Estimates for ideal, clean interfaces

Pm-3m ScAl3(100) on P42/mnm ZnF2(100) / ML-predicted r2SCAN+rVV10 (remark: this method failed a lab check: work of separation) / interface separation energy 1.79 J/m²
Pm-3m SrHg(111)/P-3m1 PtTe2(0001) stack / ML-predicted r2SCAN+rVV10 / interface separation energy 1.15 J/m²
P6/mmm TiB2(10-12)/I-42d CdSnAs2(100) stack / ML-predicted r2SCAN+rVV10 (remark: this method failed a lab check: work of separation) / interface separation energy 2.09 J/m²
Fm-3m Au(111)/Pmmn TaNi3(010) stack / ML-predicted r2SCAN+rVV10 / interface separation energy 3.46 J/m²
R3m Sb2TeSe2(0001)/I41/amd LuVO4(100) stack / ML-predicted r2SCAN+rVV10 / interface separation energy 0.32 J/m²
Nb-ended NbB2(0001)/Co(0001) interface / ML-predicted r2SCAN+rVV10 (remark: this method has passed no lab check, and failed one on pairs that react) / work of interfacial separation per unit area 5.26 J/m²
P4/mmm CoPt(100)/P6/mmm ZrB2(11-20) stack / ML-predicted r2SCAN+rVV10 / interface separation energy 4.88 J/m²
Pm-3n V3Sn(100)/P-3m1 La2O2Se(0001) stack / ML-predicted r2SCAN+rVV10 (remark: this method failed a lab check: work of separation) / interface separation energy 1.6 J/m²
Pa-3 PdSb2(110)/F-43m TbNiSb(110) stack / ML-predicted r2SCAN+rVV10 (remark: this method failed a lab check: work of separation) / interface separation energy 1.94 J/m²
I41/amd Sn(100) on P-6m2 ZrTe(10-10) / ML-predicted r2SCAN+rVV10 / interface separation energy 0.52 J/m²
Sn-ended Ti2SnC(0001)/TiN(001) interface / ML-predicted r2SCAN+rVV10 (remark: this method has passed no lab check, and failed one on pairs that react) / work of interfacial separation per unit area 1.52 J/m²
P4/mmm Ba2Nb5O9(001)/Pm-3m FeRh(110) stack / ML-predicted r2SCAN+rVV10 / interface separation energy 2.03 J/m²
Fm-3m PtIn2(111)/P63/mcm Ta5N6(0001) stack / ML-predicted r2SCAN+rVV10 / interface separation energy 2.24 J/m²
Fd-3m LaRu2(111) on I4/mmm Ca4As2O(001) / ML-predicted r2SCAN+rVV10 (remark: this method failed a lab check: work of separation) / interface separation energy 1.54 J/m²
TaSi2(10−11)/Cu(001) interface / ML-predicted r2SCAN+rVV10 (remark: this method has passed no lab check, and failed one on pairs that react) / work of interfacial separation per unit area 3.18 J/m²
P63/mmc Ti3AlC2(0001) on P4/mmm FePt(001) / ML-predicted r2SCAN+rVV10 / interface separation energy 4.84 J/m²